These calculated values have been blurred a little, so none is exact

monoclinic HfO2, Lu_Hf-Sc_Hf pair by approximate HSE06 (remark: the host may rearrange around Lu_Hf–Sc_Hf(+1)) => +1/0 charge-state transition energy above the VBM 0.14 eV